Estimated by a model fitted to DFT

## 4H-SiC (P63mc), Br on C's site next to S on C's site
ML-HSE results
association energy (energy cost of separating the pair) for (Br_C–S_C)^+3 from Br_C^+1 + S_C^+2: -0.67 eV

## monoclinic HfO2, H_i-Si_O complex
ML-predicted HSE results
remark: shallow levels aren't counted
(+3/+1) charge transition level above the VBM: 2.58 eV

## hexagonal GaN, interstitial vanadium atom paired with Y replacing Ga
ML-predicted HSE results
remark: shallow levels aren't counted
(+1/0) charge transition level above the VBM: 2.86 eV